Properties predicted by machine learning for known or invented materials (not calculations):

When Hf vacancy in BaHf2Ge4S6 (Pbca) is calculated with ML-r²SCAN with HSE06 band edges (remark: further charges may be stable), the (−/0) charge transition level above the VBM is 0.2 eV.

When SrCaMgNiO4 (P1) is calculated with ML-r²SCAN+U, the average linear thermal expansivity at room temperature is 12 10⁻⁶/K.

We ran ML-DFT-r2SCAN on a (0001)-oriented ScGeSe3 surface (P-31m) and found that its ionization potential is 6.4 eV.

When Pm-3m SmRh(110)/R-3 BaSnF6(11-20) is calculated with ML-r²SCAN+rVV10 with HSE06 band edges (remark: this method failed a lab check; 4f levels left out), the electron Schottky barrier is 0.5 eV.

We ran ML-r²SCANh on Cu6TiSi2S9 (Imm2) (remark: without LO-TO splitting) and found that its maximum zone-center phonon frequency (no LO-TO splitting) is 553 cm^-1.

When Li3NpO4 (R3m) is calculated with ML-DFT-HSE06, the electronic contribution to the dielectric constant is 3.5.

When the Ba(110)–Pd2Si(11−21) (Fe2P type) interface is calculated with ML-r²SCAN+rVV10 (remark: this method failed a lab check), the W_sep is 2.1 J/m2.

When BaCo(PO4)2 (C2/m) is calculated with ML-DFT-HSE06 (remark: without LO-TO splitting), the maximum zone-center phonon frequency (no LO-TO splitting) is 1162 cm^-1.

We ran ML-PBEsol+U on Th5Re2O12 (C2/m) and found that its electronic contribution to the dielectric constant is 6.2.

We ran ML-DFT-r2SCAN on Li2SbNbO6 (R3) and found that its average linear thermal expansivity at room temperature is 11 10⁻⁶/K.

When a (010)-oriented MnAl2B surface (Cmcm) is calculated with ML-DFT-PBEsol, the E_surf is 1.5 J/m2.

We ran ML-r²SCAN+rVV10 on Pnma CaZrO3(010) deposited on R-3m RbErS2(0001) (remark: this method failed a lab check) and found that its W_sep is 0.3 J/m2.